Rough figures, taken from calculations and perturbed at random

Formula; Symmetry; System; Theory; Remark; Result
hexagonal GaN; -; C_N-O_N complex; approximate HSE06; -; E(+1/0) − E_VBM 0.89 eV
Si2N2O; Cmc21; V_O defect directly beside the H interstitial; approximate HSE06; "v_O–H_i(+3) is lower with its parts further apart; the atom fills the vacancy"; thermodynamic charge transition level (+3/+1) from the valence band 0.42 eV
HfZrO4; Pc; complex of substitutional scandium on the hafnium sublattice and yttrium at a zirconium site, an ordered alloy; approximate HSE06; -; transition level above valence band (0/-2) 1.01 eV
4H-SiC; -; B_Si-B_Si complex; approximate HSE06; "the host may rearrange around B_Si–B_Si(+2); at or just beyond a band edge in HSE06"; +2/0 ionization level above the VBM -0.5 eV
β-Ga2O3; -; F on O's site next to interstitial O; approximate HSE06; "the host may rearrange around F_O–O_i(+2); the host may rearrange around F_O–O_i(+1)"; transition level above valence band (+2/+1) 1.18 eV
monoclinic ZrO2; P21/c; missing Zr atom; approximate HSE06; "the host may rearrange around v_Zr(0); the host may rearrange around v_Zr(-1); v_Zr can rearrange into a lower defect"; (0/-1) level measured from the valence band maximum 2.14 eV